Estimates for ideal, clean interfaces

At the surrogate r2SCAN+rVV10 level, P63/mmc Ru(10-11) on Fddd TiSi2(111) shows a work of separation of 4.6 J/m².
At the surrogate r2SCAN+rVV10 level, Fe(100) on Ac(100) shows a work of separation of 2.6 J/m².
According to surrogate r2SCAN+rVV10, Pnma PtSi(100) on P63/mmc NbSe2(0001) has a work of separation of 1.1 J/m².
According to surrogate r2SCAN+rVV10, MnIr(112) on YSi(010) has a work of separation of 3.4 J/m².
According to surrogate r2SCAN+rVV10, Cccm SrGa2Te4(110) on Pnma SrY2O4(100) has a work of separation of 1.1 J/m².
According to surrogate r2SCAN+rVV10, R-3m B13C2(0001) on P-3m1 TiTe2(0001) has a work of separation of 1.1 J/m².
According to surrogate r2SCAN+rVV10, ThNiSn(110) on RuSb2(101) has a work of separation of 2.2 J/m².
According to surrogate r2SCAN+rVV10, F-43m BAs(100) on Fm-3m RbCl(110) has a work of separation of 0.3 J/m².
According to surrogate r2SCAN+rVV10, Ga4GeO8(20-1) on cubic ZnS(100) has a work of separation of 0.5 J/m².
At the surrogate r2SCAN+rVV10 level, Ni3P(101) on TaGe2(10-10) shows a work of separation of 3.3 J/m².
According to surrogate r2SCAN+rVV10, ThRh3(100) on monoclinic BiVO4(010) (remark: this method failed a lab check: work of separation) has a work of separation of 1.8 J/m².
According to surrogate r2SCAN+rVV10, I4/mmm TiGa3(112) on Fm-3m Au(100) has a work of separation of 2.5 J/m².
According to surrogate r2SCAN+rVV10, ZnSnF6(01-12) on trigonal GeO2(10-10) has a work of separation of 1.9 J/m².
According to surrogate r2SCAN+rVV10, I4/mmm WSi2(001) on Pm-3m TbZn(100) has a work of separation of 3.5 J/m².
According to surrogate r2SCAN+rVV10, Cs(110) on LaMg3(110) has a work of separation of 0.5 J/m².
At the surrogate r2SCAN+rVV10 level, Mg2Sn(111) on SbI3(0001) shows a work of separation of 0.4 J/m².
At the surrogate r2SCAN+rVV10 level, PdCoO2(0001) on Li3N(11-20) (remark: this method failed a lab check: work of separation) shows a work of separation of 3.3 J/m².
According to surrogate r2SCAN+rVV10, Fm-3m CaS(100) on P4/nmm AgLaOS(001) has a work of separation of 1.2 J/m².
At the surrogate r2SCAN+rVV10 level, TiSi2(111) [Fddd] on La2BiO2(103) shows a work of separation of 1.1 J/m².
According to surrogate r2SCAN+rVV10, Pm-3m BaNbO3(100) on Fm-3m HfN(100) has a work of separation of 1.7 J/m².
At the surrogate r2SCAN+rVV10 level, the Ca(111)–scheelite-type CaMoO4(112) interface (remark: this method failed a lab check: a work of adhesion's change between two substrates) shows a work of separation of 1.5 J/m².
According to surrogate r2SCAN+rVV10, NbP(001) on Ge(111) (remark: this method failed a lab check: work of separation) has a work of separation of 3 J/m².
At the surrogate r2SCAN+rVV10 level, Cu2GeTe3(121) on NbPd3(112) shows a work of separation of 2.2 J/m².
At the surrogate r2SCAN+rVV10 level, SmRh(110) on Pt2Te3(0001) shows a work of separation of 1.6 J/m².